Machine-learning estimates, not calculations

With ML-predicted r2SCAN+rVV10, we obtain for a Ge3N4(10-10)/ZnSb(010) stack a work of separation of 1.7 J m-2.
With ML-predicted r2SCAN+rVV10, we obtain for the Ni(111)/NaTaO3(001) interface (remark: this method failed a lab check: a work of adhesion's change between two substrates) a work of separation of 1.2 J m-2.
With ML-predicted r2SCAN+rVV10, we obtain for the Ce(001)/N-terminated Ta2N(0001) interface (remark: this method has passed no lab check, and failed one on pairs that react) a work of separation of 3.6 J m-2.
Calculations on a BaZnF4(010)/CdSnP2(110) stack with ML-predicted r2SCAN+rVV10 yield a work of separation of 0.6 J m-2.
With ML-predicted r2SCAN+rVV10, we obtain for a V3B4(001)/Ag2F(01-11) stack a work of separation of 3 J m-2.
With ML-predicted r2SCAN+rVV10, we obtain for I4/mmm CaO2(001) on Aea2 Si2CN4(100) a work of separation of 1.3 J m-2.
With ML-predicted r2SCAN+rVV10, we obtain for a Co2B(110)/La2BiO2(103) stack a work of separation of 2.4 J m-2.
Calculations on P63/mmc Hf2S(0001) on Fm-3m NaCl(100) with ML-predicted r2SCAN+rVV10 (remark: this method failed a lab check: work of separation) yield a work of separation of 0.4 J m-2.
With ML-predicted r2SCAN+rVV10, we obtain for Fm-3m Pt(100) on Pm-3m TlBr(100) (remark: this method failed a lab check: work of separation) a work of separation of 1 J m-2.
Calculations on Cmcm BaZnOS(110) on Fm-3m HfO2(110) with ML-predicted r2SCAN+rVV10 yield a work of separation of 1.6 J m-2.
Calculations on a Mo2B(001)/BiI3(0001) stack with ML-predicted r2SCAN+rVV10 (remark: this method failed a lab check: work of separation) yield a work of separation of 1.4 J m-2.
Calculations on a Ni3Sn4(100)/FePt(100) stack with ML-predicted r2SCAN+rVV10 yield a work of separation of 3.7 J m-2.
With ML-predicted r2SCAN+rVV10, we obtain for Pnma PdGe(111) on I41/amd Sn(101) a work of separation of 1.9 J m-2.
With ML-predicted r2SCAN+rVV10, we obtain for a Li(110)/Zr5Al3C(10-11) stack a work of separation of 1.9 J m-2.
Calculations on an ErSb(100)/CrCl3(0001) stack with ML-predicted r2SCAN+rVV10 (remark: this method failed a lab check: work of separation) yield a work of separation of 0.5 J m-2.
Calculations on Pm-3m ZrRu(111) on P6422 TaSi2(0001) with ML-predicted r2SCAN+rVV10 yield a work of separation of 4.9 J m-2.
With ML-predicted r2SCAN+rVV10, we obtain for a HoRh(110)/NdCuS2(001) stack (remark: this method failed a lab check: work of separation) a work of separation of 1.8 J m-2.
Calculations on an In(101)/cubic CuI(111)A stack with ML-predicted r2SCAN+rVV10 (remark: this method failed a lab check: work of separation) yield a work of separation of 0.5 J m-2.
Calculations on a Mo3Al2C(110)/Ta(110) stack with ML-predicted r2SCAN+rVV10 yield a work of separation of 4.4 J m-2.
With ML-predicted r2SCAN+rVV10, we obtain for a GaAs(100)/SrHCl(001) stack a work of separation of 0.5 J m-2.
Calculations on P42/mnm ZnF2(100) on I4/mmm Ba3In2O6(001) with ML-predicted r2SCAN+rVV10 yield a work of separation of 0.7 J m-2.
With ML-predicted r2SCAN+rVV10, we obtain for Fm-3m MgO(100) on P-4m2 AlInAs2(100) [zincblende (110)] a work of separation of 0.6 J m-2.
With ML-predicted r2SCAN+rVV10, we obtain for C2/m TaAs2(20-1) on Fm-3m YSe(100) a work of separation of 2.1 J m-2.
With ML-predicted r2SCAN+rVV10, we obtain for Ca(111) on CaF2(110) (fluorite structure) (remark: this method failed a lab check: a work of adhesion's change between two substrates) a work of separation of 0.6 J m-2.